Rough figures, taken from calculations and perturbed at random

Task: estimate the approximate HSE result for a pair made of a Ti atom occupying a Si lattice site and a Si-on-N antisite defect in β-trisilicon tetranitride.
Answer: transition level above valence band (0/-2) 4.23 eV